Calculated results with some random noise added

formula & case & method & remark & result \\
\hline
rutile titanium dioxide & diffusion of titanium-site germanium via titanium vacancies, q = -4 & approximate DFT (r2SCAN) & - & migration barrier (along [0 0 1]) 1.36 eV \\
zinc blende gallium phosphide & diffusion of phosphorus-site nitrogen via phosphorus vacancies, q = +1 & approximate DFT (r2SCAN) & At the lowest form or the saddle a carrier is only weakly bound, and spreads over much of the supercell & migration barrier (in all three dimensions) 2.68 eV \\